Crystal & Space group & Method & Longitudinal speed of sound [km/s] \\
\hline
Ti$_{3}$Al$_{2}$ & P4/mmm, #123 & ML-r²SCAN & 7.1 \\
PuInBi$_{2}$ & P4/mmm, #123 & ML-r2SCAN+rVV10 & 2.7 \\
ZrTi$_{6}$MnRuRh$_{4}$ & P4/mmm, #123 & ML-r²SCAN & 6.0 \\
Ba$_{4}$Mg$_{6}$Al$_{6}$Zn$_{7}$Ag$_{12}$ & C2/m, #12 & ML-r²SCAN & 3.9 \\
GdIr & Pm-3m, #221 & ML-r²SCAN & 3.5 \\
SrVF4 & Cmcm & ML-r2SCAN+U & 4.8 \\
Ra4SbAsO & Cmcm & ML-r2SCAN+rVV10 & 3.0 \\
Y$_{2}$Al$_{2}$Sn & P6$_{3}$/mmc, #194 & ML-r²SCAN & 5.2 \\
Nd$_{5}$MnBi$_{3}$ & P6$_{3}$/mcm, #193 & ML-r2SCAN+rVV10 & 3.3 \\
YAgIn$_{6}$ & P4/mmm, #123 & ML-r²SCAN & 3.1 \\
Ba$_{3}$Zn$_{2}$Al$_{7}$ & R-3m, #166 & ML-r²SCAN & 4.8 \\
Sc$_{2}$GaAl & P4/mmm, #123 & ML-r²SCAN & 5.8 \\